Estimates for ideal, clean interfaces

## ThSe2(101) [Pnma] on top of InGaZnO4(11-20) [R3m]
ML-predicted r2SCAN+rVV10 results
ideal work of separation: 0.99 J/m2

## LaCuO2(01-12) [R-3m] on top of Bi2TeO6(110) [Cmce]
ML-predicted r2SCAN+rVV10 results
ideal work of separation: 1.04 J/m2

## Fm-3m PaN(111) on P63/mmc Tl(10-11)
ML-predicted r2SCAN+rVV10 results
ideal work of separation: 2.13 J/m2

## Co2MnSi(111) [Fm-3m] on top of BaSiF6(11-20) [R-3m]
ML-predicted r2SCAN+rVV10 results
remark: this method failed a lab check: work of separation
ideal work of separation: 0.51 J/m2

## Fd-3m YNi2(100) on Fm-3m TaC(100)
ML-predicted r2SCAN+rVV10 results
ideal work of separation: 2.87 J/m2

## Mo2N(100) (anti-anatase structure) with a CuZn(110) overlayer
ML-predicted r2SCAN+rVV10 results
remark: this method has passed no lab check, and failed one on pairs that react
ideal work of separation: 2.79 J/m2

## Imma Zn2SnO4(100) [spinel (110)] on Fm-3m PbS(110)
ML-predicted r2SCAN+rVV10 results
ideal work of separation: 1.34 J/m2

## W5Si3(101) (W5Si3 structure) with an In(101) overlayer
ML-predicted r2SCAN+rVV10 results
remark: this method has passed no lab check, and failed one on pairs that react
ideal work of separation: 2.28 J/m2